Estimated by a model fitted to DFT

We ran surrogate r2SCAN+rVV10 on a film of TiGa3(001) [I4/mmm] on PdCoO2(01-12) [R-3m] and found that its W_sep is 2.9 J m⁻².
When a film of Ag(111) [Fm-3m] on Pd3P2S8(0001) [P-3m1] is calculated with surrogate r2SCAN+rVV10 (remark: this method failed a lab check: work of separation), the W_sep is 0.3 J m⁻².
When a film of Cr(110) [Im-3m] on ScSe(100) [Fm-3m] is calculated with surrogate r2SCAN+rVV10, the W_sep is 1.9 J m⁻².
When a film of Co(100) [Fm-3m] on Pd7Se4(100) [P2_12_12] is calculated with surrogate r2SCAN+rVV10, the W_sep is 2.7 J m⁻².
When a film of Mo3Al2C(100) [P4_132] on Sr4P2O(001) [I4/mmm] is calculated with surrogate r2SCAN+rVV10 (remark: this method failed a lab check: work of separation), the W_sep is 2 J m⁻².
We ran surrogate r2SCAN+rVV10 on a film of CuAu(110) [P4/mmm] on Mo(110) [Im-3m] and found that its W_sep is 4.1 J m⁻².
We ran surrogate r2SCAN+rVV10 on a film of PdCu3(110) [Pm-3m] on Sr2SnS4(010) [Ama2] (remark: this method failed a lab check: work of separation) and found that its W_sep is 1.3 J m⁻².
We ran surrogate r2SCAN+rVV10 on a film of V2GaC(10-10) [P6_3/mmc] on Ba2ZnSb2(011) [Ibam] (remark: this method failed a lab check: work of separation) and found that its W_sep is 1.1 J m⁻².